Estimated by a model fitted to DFT

Q: What does estimated r2SCAN+rVV10 give for CoSi(111)/Cu$_{2}$GeTe$_{3}$(101)?
A: The work of separation (WoS) is 2.18 J m⁻².

Task: estimate the estimated r2SCAN+rVV10 result for WN(0001)/InP(111)B (remark: this method failed a lab check: work of separation).
Answer: work of separation (WoS) 3.78 J m⁻²

Task: estimate the estimated r2SCAN+rVV10 result for KMgF$_{3}$(100)/CuScO$_{2}$(11-20).
Answer: work of separation (WoS) 1.07 J m⁻²

Q: What does estimated r2SCAN+rVV10 give for MgCu$_{2}$(110)/SiO$_{2}$(100) (P4$_{1}$2$_{1}$2) (remark: this method failed a lab check: work of separation)?
A: The work of separation (WoS) is 2.82 J m⁻².